Predictions of a model fitted to DFT for real and hypothetical materials (not calculations)

Formula & Symmetry & Functional & Plasma frequency [eV] \\
\hline
ScAlInAu6 & I4/mmm & ML-DFT-r2SCAN & 5.36 \\
Ti$_{2}$Pd$_{4}$In$_{3}$ & C2/m & ML-DFT-r2SCAN & 2.47 \\
La2AuGa7 & P-4m2 & ML-DFT-r2SCAN & 3.28 \\
Zn$_{2}$Fe$_{3}$Co$_{4}$Ni & P3m1 & ML-DFT-r2SCAN & 6.02 \\
Ho$_{3}$CuAu$_{2}$ & P$\bar{3}$m1 & ML-DFT-r2SCAN & 4.67 \\
Sc$_{4}$RhCu$_{2}$Zn & R$\bar{3}$m & ML-DFT-r2SCAN & 4.46 \\
CoV$_{2}$N$_{3}$ & R$\bar{3}$m & ML-DFT-r2SCAN & 2.60 \\
Ca$_{2}$CoRuB$_{2}$ & P$\bar{4}$m2 & ML-r²SCAN+rVV10 & 2.88 \\
Sc$_{2}$Ga$_{3}$Ge & Fmmm & ML-DFT-r2SCAN & 3.85 \\
KInAg$_{3}$Au & P6/mmm & ML-DFT-r2SCAN & 5.42 \\
Sc$_{5}$MnV$_{2}$Ni$_{10}$B$_{2}$W$_{2}$ & C2/m & ML-DFT-r2SCAN & 1.88 \\
AgNi$_{2}$Si & P6$_{3}$/mmc & ML-DFT-r2SCAN & 5.79 \\
BiPd$_{2}$O$_{3}$ & P$\bar{3}$m1 & ML-r²SCAN+rVV10 & 2.84 \\
NiCu$_{5}$Zn$_{4}$ & P4/mmm & ML-DFT-r2SCAN & 7.76 \\
La$_{3}$Ru$_{4}$Si$_{6}$ & P$\bar{3}$m1 & ML-DFT-r2SCAN & 3.13 \\
SrAg$_{2}$BS$_{4}$ & I$\bar{4}$2m & ML-DFT-r2SCAN & 2.36 \\
Fr$_{2}$CrAs$_{2}$ & Ibam & ML-r²SCAN+rVV10 & 1.62 \\
Zr4Co3Pd & Pmma & ML-DFT-r2SCAN & 3.17 \\
SrMgZnGe$_{2}$ & I$\bar{4}$m2 & ML-DFT-r2SCAN & 3.11 \\
Zr$_{2}$GeSi & P2$_{1}$/m & ML-DFT-r2SCAN & 2.78 \\
LaAl$_{4}$CuAg$_{5}$SnPt & F$\bar{4}$3m & ML-DFT-r2SCAN & 4.95 \\
PrGa$_{2}$Ir$_{4}$Ru$_{8}$ & Cccm & ML-DFT-r2SCAN & 3.48 \\
LaHf9Sn2Sb21Pd4 & Pnma & ML-DFT-r2SCAN & 2.26 \\
Zr$_{4}$Pt$_{3}$Sc & C2/m & ML-DFT-r2SCAN & 2.83 \\